Estimates from a network trained on simulations for materials that may not exist

Pa-3 PdAs2(100)/Fd-3m MgAl2O4(100), lattice match 2 by ML-r2SCAN+rVV10 with HSE06 band edges (remark: this method failed a lab check) → electron injection barrier 3.23 eV